# ML estimates for real and hypothetical materials (not calculations)

At the ML-r²SCAN level, monoclinic RaSc(BO$_3$)F$_2$ (Pc) shows a formation energy of -3.5 eV/atom.

At the ML-r2SCAN+rVV10 level, tetragonal Be$_3$SnP$_2$Te$_2$ (P$\bar{4}$m2) (temperature: 300) shows an average lattice thermal conductivity κ$_L$ at 300 K without isotope scattering (Boltzmann transport equation, r2SCAN) of 42 W m-1 K-1.

At the ML-r2SCAN+U level, CaMn4Si5O15 (P-1) shows a conduction-band effective mass of 0.5 m_e.

At the ML-r2SCAN on a learned potential's paths level, V migration by the vacancy mechanism in V2GaN (P63/mmc) (path: the easiest) shows an activation barrier for hopping of 2.8 eV.

At the ML-PBE0 level, orthorhombic CsCuPdF$_5$ (Imma) shows a formation energy of -2.0 eV/atom.

At the ML-r2SCAN, quasi-harmonic to first order level, Cs2Ca3Mo3Re2O20 (I41/a) shows an average linear CTE at 300 K (r2SCAN) of 17 10⁻⁶/K.

According to ML-r2SCAN+rVV10 with HSE06 band edges, a Cd(0001) coating on BeO(10$\bar{1}$0) has an n-type Schottky barrier of 4.8 eV.

According to ML-r2SCAN+rVV10, a single Sn ↔ Ba site swap in rhombohedral BaSn$_2$As$_2$ (R$\bar{3}$m) (charge: 0) has an antisite pair formation energy (nearby sites) of 1.3 eV.

According to ML-r²SCAN, tetragonal TaOs$_4$Mn$_5$ (P4/mmm) has an unscreened plasma frequency of 3.8 eV.

According to ML-r2SCAN+rVV10, La6As3Te2Se (C2/m) has a predicted band gap of 0.0 eV.

At the ML-RPBE level, the (121) surface of Ag4Si (I4/m) shows a RPBE ΔE$_{ads}$(*H) of 0.1 eV.

According to ML-r²SCAN, cubic ScHfIrPd (F$\bar{4}$3m) has a predicted band gap of 0.0 eV.

At the ML-r2SCAN+rVV10 with HSE06 band edges level, P-43m Cu3TaS4(100) on R-3m TlErS2(0001) (remark: 4f levels left out) shows a valence band discontinuity ΔE$_v$ (positive if higher in Cu$_3$TaS$_4$) of -1.2 eV.

According to ML-r²SCAN, rhombohedral CsSF$_6$ (R$\bar{3}$m) has a predicted band gap of 1.0 eV.

At the ML-r²SCAN level, an amorphous SiO$_2$/HfO$_2$ stack with an oxide layer whose cations are 75% gadolinium and 25% technetium (remark: a learned potential made the glass; this method failed a lab check; the HfO2 is largely crystalline) shows a V$_t$ shift of -0.37 V.

At the ML-r2SCAN+U level, rhombohedral MgPbO$_3$ (R$\bar{3}$) shows a conduction-band effective mass of 0.3 m_e.